These calculated values have been blurred a little, so none is exact.

Approximate HSE06 migration barrier (along [0 1 0]) for Feᵢ migration in β-Ga₂O₃ (charge state +3, unpaired electrons: 5): about 1.07 eV.
Next is Si migration by the interstitial mechanism in In2O3 (Ia-3, bixbyite, charge +4), where approximate r2SCAN puts the migration barrier (in all three dimensions) at about 2.39 eV.
Next is Mnᵢ migration in tetragonal SnO (charge state +2, unpaired electrons: 5), where approximate r2SCAN puts the migration barrier (within the (0 0 1) plane) at 0.78 eV.
Question: For Coᵢ migration in zincblende BN (charge state 0, unpaired electrons: 1), what is the migration barrier (in all three dimensions) in approximate r2SCAN? Answer: 1.18 eV.
According to approximate r2SCAN, the migration barrier (in all three dimensions) for Cᵢ migration in ZnTe (charge state -2) equals 0.19 eV.
What does approximate r2SCAN give for the migration barrier (in all three dimensions) of Coᵢ migration in Si (charge state +1, unpaired electrons: 2)? about 0.54 eV.
In the case of Mg migration by the vacancy mechanism in In2O3 (Ia-3, bixbyite, on In's site, paired with a vacancy of In, charge -4) (remark: The guest and the vacancy have formal charges of one sign, so they may repel, and be kept together only by the definition), the migration barrier (in all three dimensions) from approximate HSE06 is 2.45 eV.
For the migration barrier (within the (0 0 1) plane) for Moᵢ migration in ZnO (charge state +3, unpaired electrons: 3) (remark: In r2SCAN a form with the displaced host atom further from the guest, or the host further rearranged, lies up to 0.2 eV below the lowest compact form), the approximate r2SCAN value is 0.9 eV.
For the migration barrier (along [0 0 1]) of Znᵢ migration in β-Si₃N₄ (charge state +2) (remark: The lowest form's or the saddle's largest moves, in the smaller cell and then in HSE06, add up to over 0.8 Å, so HSE06's value is less sure), approximate HSE06 yields about 0.03 eV.
Within the approximate r2SCAN approximation, the migration barrier (in all three dimensions) for Snᵢ migration in 3C-SiC (charge state +4) takes the value 5.13 eV.
For the migration barrier (in all three dimensions) of Al migration by the interstitial mechanism in GaAs (F-43m, zinc-blende, charge +1), approximate r2SCAN yields 1.1 eV.
Approximate r2SCAN | Heᵢ migration in Al | migration barrier (in all three dimensions) | 0.21 eV
For diffusion of Y-site Hf via Y vacancies in bixbyite Y₂O₃ (charge state -2), approximate HSE06 gives the migration barrier (in all three dimensions) as 3.28 eV.
The entry for Kᵢ migration in α-quartz GeO₂ (charge state +1) records the approximate HSE06 migration barrier (along [0 0 1]) as 0.2 eV.
The migration barrier (within the (0 0 1) plane) obtained with approximate HSE06 for Ti migration by the interstitial mechanism in WS2 (P63/mmc, bulk 2H, charge +2, unpaired electrons: 2) (remark: r2SCAN's barrier changed by -0.15 eV from the smaller supercell to the larger, so it may not be converged in the cell's size) is about 0.94 eV.
Result for W migration by the vacancy mechanism in ZrN (Fm-3m, rock-salt, on Zr's site, paired with a vacancy of Zr) (remark: The lowest form has the vacancy as far from the guest as the definition allows, so they may repel, and be kept together only by the definition), approximate r2SCAN level, migration barrier (in all three dimensions): 3.84 eV.
Result for O migration by the vacancy mechanism in Si (Fd-3m, diamond-cubic, on Si's site, paired with a vacancy of Si, charge -1, unpaired electrons: 1) (remark: The program warned of excitonic_instability at the lowest form or on the highest hop, so an electronic state may not be the lowest; In HSE06 the form with 3 unpaired electrons is 0.09 eV lower, and its own barrier is 2.28 eV), approximate r2SCAN level, migration barrier (in all three dimensions): about 1.23 eV.
